Provenance: each value below was estimated by a machine-learned model emulating the named method, and none was calculated or measured. Some random noise has been added.

Method: surrogate DFT (r2SCAN); property: separation energy per unit area (after relaxation, impurity kept on the side that minimizes the energy); structure: a film of Pt(001) on RuO$_2$(110) with an amount of boron equivalent to 1/4 ML at the interface (remark: not checked against measurements); value: 1.1 J/m2.
The value we adopt for the surrogate DFT (r2SCAN) film-substrate work of separation (including relaxation, with the impurity remaining on the surface where it is more stable) of a layer of CuAu(101) on a substrate of 4H-structured SiC(10$\bar{1}$0) with 11.3 sulfur atoms per square nanometre sandwiched between them (remark: not checked against measurements) is about 0.3 J/m2.
In surrogate DFT (r2SCAN), the relaxed work of separation (cost per unit area of detaching the film, with the impurity on the more favourable face) associated with the Cr(110)/NaF(001) junction incorporating an amount of fluorine equivalent to 0.80 ML (remark: not checked against measurements) is 0.4 J/m2.
Note that the surrogate DFT (r2SCAN) relaxed separation work for NiAl(110) on TiB(210) with aluminum at 1/3 monolayer coverage between them (remark: not checked against measurements) is 2.25 J/m2.
In this work, the relaxed separation work (lower of the values for leaving the impurity on the film or on the substrate) for Sc(0001) on Ta-ended Ta$_2$B(001) with carbon at a dose of 4.0e14 cm^-2 where the two meet (remark: not checked against measurements) at the surrogate DFT (r2SCAN) level is about 3.3 J/m2.
Surrogate DFT (r2SCAN) relaxed interfacial work of separation for Mo(110) on Sr-ended SrHfO$_3$(101) with sulfur at a dose of 1.2e15 cm^-2 where the two meet (remark: not checked against measurements): about 0.4 J/m2.
The value we adopt for the surrogate r2SCAN+rVV10 interfacial work of separation (both surfaces relaxed, impurity retained by the one that binds it more strongly) of VSi-ended V$_3$Si(001) coated with NiAl(110), with 0.29 ML of nitrogen at the boundary (remark: this method has passed no lab check, and failed one on pairs that react) is 2.84 J/m2.
The predicted relaxed interfacial work of separation for the Au(111)-on-VSi$_2$(0001) interface carrying 0.43 ML of boron (remark: this method has passed no lab check, and failed one on pairs that react), using surrogate r2SCAN+rVV10, is 2.4 J/m2.
We consider the Cu(111)/TaN-ended ε-TaN-structured TaN(11$\bar{2}$1) interface with 8.6 aluminum atoms per square nanometre (remark: not checked against measurements), for which the surrogate DFT (r2SCAN) relaxed interfacial work of separation is about 2.6 J/m2.
What does surrogate r2SCAN+rVV10 give for the film-substrate work of separation (including relaxation, with the impurity remaining on the surface where it is more stable) of Ni(001) deposited over 13.2 atoms of carbon per square nanometre on TiO2-ended SrTiO$_3$(001) (remark: this method failed a lab check: a work of adhesion's change between two substrates)? 0.7 J/m2.
